Machine-learning estimates, not calculations

At the estimated HSE level, Y on Zn's site next to interstitial vanadium (V, which isn't a vacancy) in ZnTe (space group F-43m) shows a binding energy (positive if they attract) (Y_Zn(+1) + vanadium_i(+2) → Y_Zn–vanadium_i(+3)) of -0.43 eV.